These calculated values have been blurred a little, so none is exact.

At the approximate HSE06 hybrid DFT level, the energy barrier for three-dimensional migration for Li migration by the interstitial mechanism in Si (Fd-3m, diamond-cubic, charge +1) is about 0.61 eV.
Question: For cubic Ra(110) deposited on cubic LaP(100) (remark: this method failed a lab check: work of separation), what is the work per unit area to separate the interface into two free surfaces in approximate r2SCAN+rVV10? Answer: about 0.68 J/m^2.
[approximate r2SCAN (Ansatz, on VASP's structure, k points: 4)] The segregation energy relative to the bulk for the Ga-for-Si substitution in layer 1 of a-Ti0.33Si0.67/Si interface sample 4 (site 3, NN: 1 Ti + 3 Si) is about -0.9 eV.
The approximate HSE06 hybrid DFT value of the metastable trap level E_t − E_v (−2/−3) for Sr on Hf's site next to Y on Hf's site in HfZrO4 (Pc, an ordered alloy) is about 1.29 eV.
The approximate r2SCAN+rVV10 with HSE06 band edges functional places the Schottky barrier height for electrons for a cubic LuIr2(110) contact on cubic Na2O(110) (remark: this method failed a lab check: a barrier's change between two metals on one substrate) at 0.22 eV.
System: a pair made of Si at the Hf position and F at the O position in monoclinic ordered Hf0.5Zr0.5O2 (Pc, alloy in an ordered configuration) (remark: some electrons of F_O–Si_Hf(-3) may be the host's own); functional: approximate HSE06 hybrid DFT; metastable trap level E_t − E_v (−3/−4): about 5.77 eV.
For a pair made of Nb at the Zr position and C at the O position in monoclinic zirconium dioxide, we find the approximate HSE06 hybrid DFT metastable trap depth E_c − E_t (0/−1) to be about 3.01 eV.
Approximate PBE0 puts the binding energy of the complex for (C(N)–v(B))⁻² from C(N)⁻¹ + v(B)⁻¹ (isolated defects minus complex) for a pair made of a missing B atom and C at the N position in h-boron nitride (remark: C_N–v_B can rearrange into a lower defect; v_B can rearrange into a lower defect) at 0.3 eV.
Entry for v(Ga)-mediated Be(Ga) diffusion in wurtzite gallium nitride (P6_3mc, q=-4) (remark: The guest and the vacancy have formal charges of one sign, so they may repel, and be kept together only by the definition): approximate HSE06 hybrid DFT peak energy of the highest guest-atom jump = 2.20 eV.
Based on approximate r2SCAN+rVV10 with HSE06 band edges, the VBO (CaCrO4 − ZnO) for tetragonal CaCrO4(110) on a hexagonal ZnO(10-10) substrate is estimated at about -1.6 eV.
For the peak energy of the highest guest-atom jump for v(Pt)-mediated Co(Pt) diffusion in fcc platinum (Fm-3m) (remark: In r2SCAN the guest polarises the host, so that the supercell has 24 Bohr magnetons at the lowest form, and 20 at the saddle; The program warned of saddle_point at the lowest form or on the highest hop, so an electronic state may not be the lowest), the approximate r2SCAN meta-GGA value is about 1.5 eV.
Going by approximate r2SCAN meta-GGA, the lowest total energy found for defects 4.54 Å apart minus that of the nearest pair in the -1 charge state for Li on Ga's site next to S on N's site in wurtzite GaN (P63mc) should be about 1.0 eV.
When a solid solution of bromine in nickel at a temperature of 500 K is treated with approximate r2SCAN meta-GGA, the GB segregation free energy is about -1.2 eV.
